At the ML-r2SCAN on a learned potential's paths level, nitrogen vacancy diffusion in ditantalum nitride (Ta₂N) in I4₁/amd (path: the easiest) shows a migration barrier of 2.8 eV. At the ML-r²SCAN level, Mg and Ga on each other's sites in Ba2MgGa3Al4 in P-4m2 (charge: 0) shows a formation energy of a pair of neighbouring anti-site defects of 0.2 eV.